| compound | theory | VBO (BeS relative to BaI<sub>2</sub>) [eV] |
|---|---|---|
| BeS(110)/BaI<sub>2</sub>(001) heterojunction | ML-r2SCAN+rVV10 with HSE06 band edges | -0.49 |